ML estimates for possibly hypothetical materials:

Compound & Space group & System & Theory & Remark & Result \\
\hline
β-Al$_{0.5}$In$_{0.5}$GaO$_3$/β-Ga$_2$O$_3$ interface, pseudomorphic on β-Al$_{0.75}$In$_{0.5}$Ga$_{0.75}$O$_3$(010) & - & - & an ML model of a dielectric-dependent hybrid + SOC & this method failed a lab check & conduction band lineup (second layer measured from the first layer) 0.02 eV \\
amorphous Ga0.8Si0.2O1.6 on monolayer MoSe2 & - & - & ML-r²SCAN with hybrid band edges & a learned potential made the glass; this method failed a lab check & ΔE$_c$ (insulator relative to the semiconductor) 0.08 eV \\
ZrSiSe/1L PbI$_2$ junction & - & - & ML-r²SCAN+rVV10 & - & rigid work of separation 0.21 J/m2 \\
La(001) on LaOCl(001) (matlockite structure) & - & - & ML-r²SCAN+rVV10 & this method failed a lab check & separation work 0.67 J/m2 \\
GaNi$_6$Mo & P4/mmm & (210) facet & ML-r²SCAN+rVV10 & - & E$_{vac}$ − E$_F$ 4.84 eV \\
amorphous (Al$_2$O$_3$)$_{0.707}$(SiO$_2$)$_{0.276}$(Ta$_2$O$_5$)$_{0.017}$ & - & - & ML-r²SCAN with HSE06's shift & a learned potential made the glass; this method failed a lab check & predicted Tauc gap energy E$_T$ 5.77 eV \\
monolayer BiOI on TaSe2 & - & - & ML-r²SCAN+rVV10 & - & rigid work of separation 0.24 J/m2 \\
TlAuNa$_4$ & Fmmm & (101) facet & an ML model of the study of adsorption in HSE06 (starting from r²SCAN's structures) & - & HSE06 ΔE$_{ads}$(H) -0.08 eV \\
amorphous Si45Fe39Ti16 & - & - & ML-DFT (r2SCAN) & a learned potential made the glass & ρ 5.50 g/cm^3 \\
Ti$_2$Si$_4$Ag$_3$Ge$_8$Ru$_4$ & Cmcm & (011) facet & ML-DFT (r2SCAN) & - & surface formation energy 1.21 J/m2 \\
amorphous SiO2/HfO2 with an oxide layer of 75% Zr and 25% Ba & - & - & ML-DFT (r2SCAN) & a learned potential made the glass; this method failed a lab check; the HfO2 is largely crystalline & gate threshold voltage shift -0.530 V \\
Bi$_2$Ba$_2$S$_5$ & P$\bar{3}$m1 & (0001) facet & ML-r²SCAN+rVV10 & - & surface formation energy 0.16 J/m2 \\